Task: estimate the ML-r²SCAN result for NaLiSiB3 in P-3m1.
Answer: shear modulus 36.3 GPa

Q: What does ML-r2SCAN+rVV10 with HSE06 band edges give for the Fm-3m MgS(100)/Fm-3m SrS(100) heterointerface?
A: The valence offset (film less substrate) is -0.03 eV.

Task: estimate the ML model of a dielectric-dependent hybrid with spin–orbit coupling result for a La0.5Bi0.5LuO3/K0.5Na0.5Nb0.5Sb0.5O3 heterostructure, strained to SrTiO3 (001) (remark: this method failed a lab check).
Answer: hole barrier from the first layer into the second 1.63 eV

Q: What does ML-r²SCAN give for Sn in dilute solid solution in Sr in Im-3m?
A: The heat of solution from its element is -1.18 eV.